Rough figures, taken from calculations and perturbed at random.

For reference, the approximate HSE06+SOC electron barrier from the first layer into the second for the InSb0.5625P0.4375–Al0.5625In0.4375Sb heterointerface, coherently strained to (001)-oriented InAs0.5625Sb0.4375 is 1.04 eV.
Our approximate HSE06+SOC estimate of the electron barrier from the first layer into the second for the Mg0.125Cd0.875Te–CdTe heterointerface, coherently strained to (001)-oriented CdTe is -0.09 eV.
The short answer is that the approximate HSE06+SOC electron barrier from the first layer into the second for the Ga0.5In0.5As–Al0.875In0.125As heterointerface, coherently strained to (001)-oriented In0.25Ga0.75As is 0.6 eV.
Checked the approximate dielectric-dependent hybrid+SOC electron barrier from the first layer into the second for the PbSn0.75Hf0.25O3–BaGe0.75Ti0.25O3 heterointerface, coherently strained to (001)-oriented GdScO3 (remark: this method failed a lab check: barrier for electrons) and got about -0.69 eV.
Method: approximate HSE06+SOC; property: electron barrier from the first layer into the second; structure: the Ga0.125In0.875Sb–Ga0.5In0.5Sb heterointerface, coherently strained to (001)-oriented In0.875Ga0.125Sb (remark: a layer has next to no gap); value: about 0.2 eV.
We report the approximate HSE06+SOC electron barrier from the first layer into the second for InAs0.5625P0.4375/In0.6875Ga0.3125As on InP(001) as about -0.10 eV.
With exchange and correlation described by approximate dielectric-dependent hybrid+SOC, the electron barrier from the first layer into the second for the SrSn0.5Zr0.5O3–PbSnO3 heterointerface, coherently strained to (001)-oriented PbSnO3 (remark: this method failed a lab check: barrier for electrons) is about -2.63 eV.
In approximate dielectric-dependent hybrid+SOC, the electron barrier from the first layer into the second associated with the β-Ga2O3–β-Al0.5In0.25Ga1.25O3 heterointerface, coherently strained to (001)-oriented β-Al0.5Ga1.5O3 is about 0.10 eV.
For the electron barrier from the first layer into the second for the InAs–InP0.875As0.125 heterointerface, coherently strained to (001)-oriented InAs, the approximate HSE06+SOC value is about 0.54 eV.
